ordered Hf₀.₅Ti₀.₅O₂ [P2₁2₁2], point defect Tmᵢ by ML-r2SCAN, against HSE06's band edges (remark: 4f levels left out) → energy separation between the deepest defect level and the nearest band edge 1.01 eV
Ba3La2CoSi6 [P3m1] by ML-DFT-r2SCAN → elastic constant C11 108 GPa
C₁₅H₁₀Cl₂O [C2] by ML-r2SCAN+rVV10 shifted to the HSE06 gap → optical birefringence (λ → ∞) 0.35
Pb₂Pd(SO₃)₂Cl₂ [P2₁/c] by ML-r2SCAN shifted to the HSE06 gap → Abbe number 21.1